Surrogate-model predictions for real and hypothetical materials (not calculations):

Task: estimate the ML-DFT-r2SCAN result for Ag8In4Ga (Pmm2).
Answer: lowest principal unscreened plasma frequency 5.52 eV

Task: estimate the ML-DFT-r2SCAN result for tetragonal intermetallic TiNi2Rh9 (P4/mmm, no. 123).
Answer: lowest principal unscreened plasma frequency 4.54 eV